Task: estimate the ML-r2SCAN result for Ag2SrTeF8 in P-1.
Answer: maximum longitudinal phonon frequency at the Gamma point 479 1/cm

Q: What does ML-r2SCAN give for Ba2HfS4 in I4/mmm?
A: The maximum longitudinal phonon frequency at the Gamma point is 422 1/cm.

Task: estimate the ML-r2SCAN result for Ca3O5Ti in P2_1/m.
Answer: maximum longitudinal phonon frequency at the Gamma point 830 1/cm

Task: estimate the ML-r2SCAN result for Ag2O5RuSi in P4/nmm.
Answer: maximum longitudinal phonon frequency at the Gamma point 1004 1/cm

Q: What does ML-r²SCAN+rVV10 give for matlockite-type EuFI?
A: The maximum longitudinal phonon frequency at the Gamma point is 321 1/cm.

Task: estimate the ML-r²SCAN+rVV10 result for S3SbY3 in R3m.
Answer: maximum longitudinal phonon frequency at the Gamma point 327 1/cm

Q: What does ML-r²SCAN+U+rVV10 give for FeSb2Se2O4F12 in P21?
A: The maximum longitudinal phonon frequency at the Gamma point is 976 1/cm.

Q: What does ML-r²SCAN+rVV10 give for Ca3Se2Te in R3?
A: The maximum longitudinal phonon frequency at the Gamma point is 257 1/cm.